Estimates for ideal, clean interfaces

Calculations on the fcc Pt(111)/tetragonal Ba2PbO4(112) interface with ML-r²SCAN+rVV10 (remark: this method failed a lab check: work of separation) yield an interfacial work of separation of 1.48 J m⁻².
Calculations on V-terminated VB2(0001) with a Ba(110) overlayer with ML-r²SCAN+rVV10 (remark: this method has passed no lab check, and failed one on pairs that react) yield an interfacial work of separation of 1.79 J m⁻².
Calculations on Cmcm CaTi2O4(021) on P6/mmm ZrB2(0001) with ML-r²SCAN+rVV10 yield an interfacial work of separation of 3.91 J m⁻².
With ML-r²SCAN+rVV10, we obtain for the orthorhombic Nb5B6(010)/hexagonal NbN(10-10) interface an interfacial work of separation of 3.91 J m⁻².